Values estimated by a neural network for real and hypothetical materials (not calculations):

Within ML-RPBE, the (21-30) surface of Al3CuTi2 (#194) is found to have an adsorption energy of atomic chlorine at the GGA-RPBE level of -1.93 eV. Within ML-HSE06, the (113) surface of BaS3 (#113) (from the bulk band edges) is found to have a valence band maximum below the vacuum level of 5.40 eV. SrRuF6 (P-1) was studied in ML-r2SCAN (remark: without LO-TO splitting), where its top zone-centre optical mode equals 624 cm^-1. Within ML-r2SCAN, C2HfLi6N6 (#147) is found to have a heat of formation of -0.90 eV/atom. KPr(CO4)2 (P21/c) was studied in ML-r2SCAN, where its electron band mass equals 9.1 m_e. The (310) surface of GeMg2O4 (#122) was studied in ML-r2SCAN, where its nitrogen adsorption energy calculated with the r²SCAN functional equals 2.01 eV. I6Rb2Zr (#225) was studied in ML-r2SCAN+rVV10 (remark: without LO-TO splitting), where its top zone-centre optical mode equals 188 cm^-1. Within ML-r2SCAN+U, O10SrTi4V2 (#9) is found to have a shear modulus of 77 GPa. Within an ML model of a learned potential, amorphous Y0.74Si0.26O1.511N0.08 is found to have a ρ of 4.58 g/cm3. The (105) surface of La3Ni2Zn9 (#71) was studied in ML-RPBE, where its adsorption energy of atomic nitrogen at the GGA-RPBE level equals -0.76 eV. Within ML-r2SCAN+U, K3WF7 (R3m) is found to have a hole effective mass of 23.1 m_e. CrO4Se (#12) (at T = 300 K) was studied in ML-r2SCAN+U, where its isotope-pure lattice thermal conductivity (LTC) equals 14.9 W/m-K. Rb2Th3Se6 (C2/m) was studied in ML-PBEsol, where its electrical resistivity at 300 K equals 167 μΩ cm. Within ML-r2SCAN+rVV10, Br5Cs9I15Mg4Rb3 (#2) (at T = 300 K) is found to have an isotope-pure lattice thermal conductivity (LTC) of 0.240 W/m-K. amorphous Si67Ga19Y14 oxynitride with 10% N was studied in ML-r2SCAN+rVV10 (remark: a learned potential made the glass), where its elastic modulus (E) equals 87 GPa. amorphous Sn43In33Ga16Ta8 oxide was studied in ML-r2SCAN+rVV10 (remark: a learned potential made the glass), where its per-atom formation energy equals -1.92 eV/atom.